Surrogate-model predictions

Crystal, System, Method, Remark, Result
"Hf0.5Zr0.5O2 in hafnia's polar orthorhombic form, with Hf and Zr in alternate (001) planes", Fe on the Hf sublattice as a nearest neighbour of Si at a site normally held by Hf, estimated HSE06, -, binding energy (attraction positive) for Fe_Hf(+1) + Si_Hf(+1) + h⁺ → Fe_Hf–Si_Hf(+3) 0.31 eV
ferroelectric orthorhombic HfO2, nearest-neighbor pair of a Ta atom occupying a Hf site and substitutional Be on the Hf sublattice, surrogate HSE06, shallow levels aren't counted, (-5/-6) level measured from the valence band maximum 5.84 eV
wurtzite AlN, Mn on Al's site next to Mn on Al's site, ML-estimated HSE06, shallow levels aren't counted, +2/+1 level relative to the VBM 0.77 eV
zinc-blende ZnTe, complex of C replacing a Te atom and a N_i interstitial, ML-HSE06, -, binding energy of the complex formed via C_Te(-2) + N_i(0) → C_Te–N_i(-2) 0.66 eV